1. Y2ScHfAs4 [P2/m], (100) surface: ML-r2SCAN+rVV10 work function φ 3.65 eV
2. BaHfAg4 [P6/mmm], (21-30) surface: ML-RPBE hydrogen adsorption energy calculated with the RPBE functional -0.38 eV
3. Mg7MnO8 [P63/m, No. 176]: ML-r2SCAN+U bulk modulus 163 GPa
4. a-Ba42Te58: ML-r2SCAN+rVV10 (remark: a learned potential made the glass) formation energy -1.37 eV per atom
5. SrNi4Hf12 [Im-3, No. 204]: ML-r²SCAN plasma energy ħω_p 2.04 eV
6. EuY2Si2Ni9Ge [P1, No. 1]: ML-r²SCAN plasma energy ħω_p 2.02 eV
7. a-Zn0.36Sn0.27In0.23Mg0.14O1.385: ML-r2SCAN+rVV10 (remark: a learned potential made the glass) Young's modulus E 113 GPa
8. carbon (C) [R-3m, No. 166], dilute point defect B_C: ML-r2SCAN+rVV10 solution energy referenced to the solute's elemental chemical potential 0.94 eV